{"formula": "LaCu2Al", "sg": "Pmma", "xc": "ML-DFT-r2SCAN", "predicted band gap E_g [eV]": 0.0}
{"formula": "Rb₂Y₂B₂TeO₁₀(010) surface", "sg": "P2₁/c", "xc": "ML-DFT-r2SCAN", "ionization potential [eV]": 4.9}
{"formula": "Ir (100)/1L α-In₂Se₃ (tetrahedral In down) contact", "xc": "ML-r²SCAN+rVV10", "unrelaxed separation energy per unit area [J m-2]": 2.9}
{"formula": "amorphous Si72Ca24Nb4 oxide", "xc": "ML-DFT-r2SCAN", "remark": "a learned potential made the glass", "static dielectric constant ε_0": 6.3}
{"formula": "body-centered cubic Ta (100)/rhombohedral NaYS₂ (0001) interface", "xc": "ML-r²SCAN+rVV10", "remark": "this method failed a lab check", "interface separation energy [J m-2]": 0.7}
{"formula": "Zn₁₆Os₃RhAu₃O", "sg": "I422", "xc": "ML-DFT-r2SCAN", "plasma energy ħω_p [eV]": 2.8}
{"formula": "Ag₂PtCr₂S₆", "sg": "C2/m", "case": "one chromium and one platinum atom with their lattice sites swapped, charge: 0", "xc": "ML-DFT-r2SCAN", "energy cost of swapping two nearby atoms [eV]": 0.3}
{"formula": "non-crystalline (SiO₂)₀.₈₀₂(Bi₂O₃)₀.₁₉₈", "xc": "ML-r²SCAN+rVV10", "remark": "a learned potential made the glass", "formation energy per atom (E_form) [eV per atom]": -2.5}
{"formula": "Zn₄B₆O₁₂Se", "sg": "I4̄3m", "case": "T/K = 300", "xc": "ML-DFT-r2SCAN", "lattice thermal conductivity without isotope scattering [W/(m·K)]": 21}
{"formula": "FeLa₂Bi₂", "sg": "P4/mbm", "xc": "ML-r²SCAN+rVV10", "plasma energy ħω_p [eV]": 1.4}
{"formula": "non-crystalline Al₀.₇₁Si₀.₂₉O₀.₇₈₉N₀.₅₇₁", "xc": "ML-DFT-r2SCAN", "remark": "a learned potential made the glass", "static dielectric constant ε_0": 9}
{"formula": "YMg₁₄Si", "sg": "Amm2", "xc": "ML-DFT-r2SCAN", "B_0 [GPa]": 42}